Rough figures, taken from calculations and perturbed at random.

Property: E<sub>m</sub> (3D); system: S migration by the vacancy mechanism in Y2O3 (Ia-3, bixbyite, on O's site, paired with a vacancy of O, charge +2); approximate r²SCAN value: about 2.73 eV.
Based on approximate r²SCAN, the activation energy for diffusion for diffusion of the Ru<sub>Au</sub>-V<sub>Au</sub> complex in gold (Fm-3m, fcc) is estimated at 2.24 eV.
For a system consisting of a H interstitial defect (H<sub>i</sub>) in wurtzite beryllium oxide (P6<sub>3</sub>mc), the approximate HSE06 E<sub>c</sub> − ε(+/-) is 4.8 eV.
Here the reversible work per unit area to separate the interface into two free surfaces for the La-terminated X1 oxyorthosilicate-structured La<sub>2</sub>SiO<sub>5</sub> (010)/K (110) interface (remark: this method failed a lab check: a work of adhesion's change between two substrates) is given by approximate r2SCAN+rVV10 as 0.43 J/m2.
Approximate PBE0 | a pair made of a Ti-on-Hf substitution and a F-on-O substitution (TiHf–FO) in ferroelectric orthorhombic hafnium oxide | ε(+/0) − E<sub>v</sub> | about 3.5 eV
The value we adopt for the approximate HSE06 ε(0/-) − E<sub>v</sub> of a pair made of a F interstitial defect and a Si-on-Zr substitution (F<sub>i</sub>–Si<sub>Zr</sub>) in monoclinic zirconia (P2<sub>1</sub>/c) (remark: the host may rearrange around Si_Zr–F_i(0); Si_Zr–F_i can rearrange into a lower defect) is about 1.0 eV.
[approximate r²SCAN] The peak energy of the highest guest-atom jump for diffusion of the Sc<sub>La</sub>-V<sub>La</sub> complex in lanthanum oxide (P-3m1, hexagonal, charge state -3) is 1.61 eV.
When Ti on Mg's site next to a vacancy of O in MgO (Fm-3m) is treated with approximate HSE06, the binding energy E<sub>b</sub> (energy cost of separating the pair) for (Ti<sub>Mg</sub>-V<sub>O</sub>)<sup>-</sup> from Ti<sub>Mg</sub><sup>0</sup> + V<sub>O</sub><sup>0</sup> + e⁻ is 1.2 eV.
With the approximate r2SCAN (Ansatz, on a learned potential's structure, coarse mesh) functional, the segregation energy normalised per defect for a Σ9(114) grain boundary in W with B at interstitial site 1 works out to about -4.5 eV.
Approximate HSE06 predicts the energy of an interstitial in bulk Si relative to the main interface site for interstitial O at the Ge/Si(110) interface (sheet concentration of 1.59×10¹⁴ atoms/cm²) to be about 0.0 eV.
